compound & symmetry & method & electron polaron binding [meV] \\
\hline
RbFrCa2O3 & P-1 & ML-r2SCAN & 115 \\
Al2ZrO4F2 & Pnma & ML-r2SCAN & 407 \\
Sr2VN3 & C2/c & ML-r2SCAN & 104 \\
Na3AlIn2S6 & P-1 & ML-r2SCAN & 52 \\
Pb2Mn3O8 & C2/m & ML-r2SCAN & 114 \\
ordered Zn0.5Cd0.5S & P2_1/c & ML-r2SCAN & 24 \\
Rb3Ba2Sr6Li3O13 & P-3m1 & ML-r2SCAN & 223 \\
Ag2B2TeS3 & C2 & ML-r2SCAN & 12 \\